Neural-network predictions for possibly hypothetical materials (not calculations)

Pm-3m Ni3Si (110) on a C2/m TaAs2 (100) substrate / ML-r²SCAN+rVV10 (remark: this method failed a lab check) / work of separation 3.63 J/m²
Fm-3m Au (111) on an I-42m Cu2ZnGeS4 (001) substrate / ML-r²SCAN+rVV10 (remark: this method failed a lab check) / work of separation 0.93 J/m²
P4_2/mnm MgH2 (110) on an I-42d AgAlS2 (101) substrate, lattice match 2 / ML-r²SCAN+rVV10 (remark: this method failed a lab check) / work of separation 0.99 J/m²
C2/c Y2MoO6 (010) on a Pbca PdS2 (001) substrate / ML-r²SCAN+rVV10 (remark: this method failed a lab check) / work of separation 0.42 J/m²
Pnnm FeSe2 (101) on a C2/c CaGa4O7 (100) substrate / ML-r²SCAN+rVV10 (remark: this method failed a lab check) / work of separation 1.05 J/m²
I4/mmm Ca4As2O(001) on Fm-3m ScN(100) / ML-r²SCAN+rVV10 (remark: this method failed a lab check) / work of separation 0.72 J/m²
Pm-3m RbHgF3 (100) on an I4/mmm Ba2SnO4 (001) substrate / ML-r²SCAN+rVV10 (remark: this method failed a lab check) / work of separation 1.61 J/m²
Ccce AuSn4 (010) on a P-3m1 Ti2O (0001) substrate / ML-r²SCAN+rVV10 (remark: this method failed a lab check) / work of separation 3.00 J/m²
Pm-3m LaZn(110) on Fd-3m Si(100), fit 2 / ML-r²SCAN+rVV10 (remark: this method failed a lab check) / work of separation 2.47 J/m²
P2_13 RuGe (110) on a C2/c Ba2ZnO3 (010) substrate, lattice match 3 / ML-r²SCAN+rVV10 (remark: this method failed a lab check) / work of separation 0.82 J/m²
Fm-3m Pd (111) on a P-3m1 Nd2O2Se (01-11) substrate / ML-r²SCAN+rVV10 (remark: this method failed a lab check) / work of separation 1.53 J/m²
Pm-3m TbHg(100) on F-43m CdSe(100) / ML-r²SCAN+rVV10 (remark: this method failed a lab check) / work of separation 2.55 J/m²
Cmc2_1 K2S3 (110) on a P-4m2 AlInAs2 (100) [zincblende (110)] substrate / ML-r²SCAN+rVV10 (remark: this method failed a lab check) / work of separation 0.47 J/m²
I-4 ZnGa2Te4 (100) on a R-3c NdAlO3 (10-14) substrate / ML-r²SCAN+rVV10 (remark: this method failed a lab check) / work of separation 0.32 J/m²
R3m MoS2 (0001) on a R-3m Sb2Te2Se (0001) substrate / ML-r²SCAN+rVV10 (remark: this method failed a lab check) / work of separation 0.27 J/m²
P6_3/mmc Nb2AlC (0001) on a P4_2/nmc HfO2 (001) substrate / ML-r²SCAN+rVV10 (remark: this method failed a lab check) / work of separation 2.63 J/m²
P2_1/m HfS3 (001) on an I4_1/amd Mo2N (001) substrate / ML-r²SCAN+rVV10 (remark: this method failed a lab check) / work of separation 1.80 J/m²
R-3m Bi (0001) on a Fm-3m ZrO2 (110) substrate / ML-r²SCAN+rVV10 (remark: this method failed a lab check) / work of separation 0.49 J/m²
P2_13 FeSi (110) on a Pbcn CaNb2O6 (100) substrate, lattice match 2 / ML-r²SCAN+rVV10 (remark: this method failed a lab check) / work of separation 0.82 J/m²
Pm-3m KHgF3 (100) on a Pm-3m ScF3 (100) substrate / ML-r²SCAN+rVV10 (remark: this method failed a lab check) / work of separation 1.31 J/m²
I4/mcm SrS2 (001) on a P6_3/mmc MoS2 (0001) substrate / ML-r²SCAN+rVV10 (remark: this method failed a lab check) / work of separation 0.23 J/m²
Pnma SrZnO2 (001) on a Pnma TaVO5 (010) substrate / ML-r²SCAN+rVV10 (remark: this method failed a lab check) / work of separation 1.72 J/m²
Pa-3 PdAs2 (100) on a Fd-3m Fe3O4 (100) substrate / ML-r²SCAN+rVV10 (remark: this method failed a lab check) / work of separation 1.37 J/m²
I4/mcm Pt3Ge (211) on a R-3m SnSb2Te4 (0001) substrate / ML-r²SCAN+rVV10 (remark: this method failed a lab check) / work of separation 1.21 J/m²